Estimated by a model fitted to DFT

P63/mmc Pt2B(0001) on P-3m1 CaCd2As2(10-11) | surrogate r²SCAN+rVV10 (remark: this method failed a lab check: work of separation) | work of separation: 1.84 J/m²